Estimates for ideal, clean interfaces

Task: estimate the ML-predicted r2SCAN+rVV10 result for Pm-3m ZrRu(111) on P6/mmm SrPd5(10-10).
Answer: ideal work of separation (W_sep) 4.14 J m-2